Neural-network predictions for real and hypothetical materials (not simulated directly):

- Nb3Fe4NO16 (space group P63): ML-r2SCAN+U sound velocity v$_T$ (shear mode) 3.43 km s⁻¹